Machine-learning estimates, not calculations

At the ML-predicted HSE level, interstitial K next to interstitial Li in α-quartz SiO2 in P3221 (remark: shallow levels aren't counted) shows a transition level (0/2+) below Ec of 2.75 eV.

According to ML-estimated HSE, a W–P defect pair (W_{Hf}–P_{Hf}) in hafnium oxide (HfO2) in Pca21 has a pairing energy (energy cost of separating the pair) for Fermi level at the host's own trapped hole's level of 0.49 eV.

At the ML-predicted HSE level, interstitial Pt (Pt_{i}) diffusion in zirconia (ZrO2) in P21/c (monoclinic, 1+ charge state) shows a migration barrier of 2.82 eV.

At the surrogate r²SCAN level, interstitial Cr (Cr_{i}) diffusion in HZO (HfZrO4) in Pc (ordered ferroelectric, neutral charge state) shows a migration barrier of 1.91 eV.

According to ML-HSE, Cl on C's site next to Se on Si's site in 4H-SiC in P63mc has a pairing energy (energy cost of separating the pair) for Cl_{C}[0] + Se_{Si}[0] ⇌ (Cl_{C}-Se_{Si})[0] of 2.01 eV.

According to ML-HSE, a Be–S defect pair (Be_{i}–S_{Si}) in silicon (Si) has a pairing energy (energy cost of separating the pair) for neutral pair from neutral constituents of 1.2 eV.

At the ML-HSE level, a Be–N defect pair (Be_{i}–N_{Sb}) in gallium antimonide (GaSb) shows a pairing energy (energy cost of separating the pair) for neutral pair from neutral constituents of 0.99 eV.

According to estimated HSE, an O–C defect pair (O_{i}–C_{Al}) in aluminum nitride (AlN) has a pairing energy (energy cost of separating the pair) for EF at midgap of 2.38 eV.

At the surrogate HSE level, Ge migration by the interstitial mechanism in TiO2 in I41/amd (anatase, charge +2) shows a migration barrier of 1.17 eV.

According to estimated HSE, S on Ge's site next to interstitial N in diamond-cubic Ge in Fd-3m has a pairing energy (energy cost of separating the pair) for S_{Ge}[0] + N_{i}[0] ⇌ (S_{Ge}-N_{i})[0] of 1.42 eV.

According to ML-r²SCAN, interstitial I (I_{i}) diffusion in indium phosphide (InP) (1- charge state) has a migration barrier of 0.93 eV.

At the ML-predicted HSE level, an In–Ca defect pair (In_{Ge}–Ca_{Ge}) in quartz-type germanium dioxide shows a pairing energy (energy cost of separating the pair) for neutral pair from neutral constituents of 1.54 eV.